Formula; Space group; Functional; High-frequency relative permittivity
Bi₂Cr₄Pt₃Zn₃O₁₈; P3; ML-HSE06, on the structure from r2SCAN+U; 6.15
Ba2OBr2; Ibam; ML-r2SCAN and r2SCAN+rVV10; 3.31